compound  symmetry  theory  V/N [Å³ per atom]
Ca-Ir-Sn compound Ca8IrSn2  C2/m, No. 12  ML-DFT-r2SCAN  30.9
HfMgTlB2  P-3m1  ML-DFT-r2SCAN  15.6
RbSb(PO4)2  P21/c, No. 14  ML-DFT-r2SCAN  14.6
RbK2TeCl  Cmcm, No. 63  ML-r2SCAN+rVV10  38.5